Estimates, from a fitted model

# ML-estimated bulk modulus K [GPa]; ML-estimated volume per atom [Å³/atom]; ML-estimated formation energy [eV/at.]
YCo4Bi12, 66 25.2 -0.06
TmCoP, 134 15.80 -1.16
Dy0.1Y0.9H3, 78 9.73 -0.63
EuH3GeNO7, 54 10.69 -1.57
Y0.3Cr0.7CuO2, 142 11.87 -2.01
Eu-V compound EuV2, 64 20.4 0.09
gadolinium platinum germanide GdPt3Ge, 159 17.72 -0.94
Ho-Mo-Pt compound Ho2Mo3Pt, 158 19.00 -0.39
YS7Pt2, 48.6 20.5 -0.81
Sm-Rh compound SmRh3, 155 17.08 -0.51
Ce0.05H2.9La0.95, 66 11.40 -0.62
KCrSi2O6, 105 11.90 -2.83
RuBiNO2, 156 12.67 -0.66
Rb2SeF6, 17.8 17.67 -2.33
aluminum zirconium oxide Al2Zr2O7, 203 10.59 -3.62
Ir-Ru compound Ir4Ru, 338 13.96 -0.01
InSr2Sb5Cd4, 40.3 29.9 -0.47
cesium neodymium bromide Cs4NdBr7, 13.6 42.9 -2.18
V3Sb7, 80 20.8 -0.15
BePS, 52 16.17 -0.72
lead antimonide Pb0.2Sb0.8, 39.4 30.8 -0.04
Cr2C, 242 9.58 -0.16
Sr2DyNbO6, 141 14.10 -3.41
neodymium cobalt oxide Nd3Co5O12, 169 11.39 -2.29
Co3Ge (Pm-3m), 189 11.48 -0.13
Mo0.948Ge0.0572Al0.8968Si1.098, 173 14.31 -0.42
calcium tin mercury oxide CaSn2Hg2O4 (P4/nbm), 46.6 18.14 -1.54
rubidium barium fluoride RbBaF3 (Pm-3m), 38.1 22.0 -3.63
vanadium nitride V2N3, 223 9.54 -0.81
Bi1.6Sb0.4Te1.75Se1.19, 43.0 31.3 -0.21
La3As4Cr, 74 24.5 -1.29
TlSbWO6, 84 14.99 -1.76